# Machine-learning estimates (not calculations)

[ML-HSE06 + SOC] Ge0.21875Si0.78125/Sn0.125Si0.875 heterostructure, strained to Si0.5Ge0.5 (001) (remark: this method failed a lab check): CBO (second layer − the first layer) = 0.1 eV
[ML-r2SCAN+rVV10] Y(0001)/N-terminated TaN(11−21) (ε-TaN type) interface (remark: this method failed a lab check): W_sep = 3.6 J/m2
[ML-r2SCAN with HSE06's shift] amorphous P42Ga40La18 oxide (remark: a learned potential made the glass; this method failed a lab check): estimated Tauc band gap = 6.0 eV
[ML-r2SCAN with HSE06 band edges] ErSi/O-terminated diamond(100) (remark: this method failed a lab check; 4f levels left out): Ec − EF at the interface = 3.5 eV
[ML-r2SCAN] CaMg (Pm-3m), neutral magnesium-site vacancy, Mg-rich: energy of formation = 0.7 eV
[ML-DD-RSH-CAM] ScCuS2 (C2/m), Fe on Cu's site (remark: further charges may be stable): ε(+/0) − Ev = 1.7 eV
[ML-r2SCAN] VAu2/Ge(100): interface energy = 0.7 J/m2
[ML-HSE06 on a learned potential's paths] Sn2SiN4 (Pnma), vacancy-mediated tin self-diffusion, ion charge: 2, path: the easiest: diffusion barrier = 1.9 eV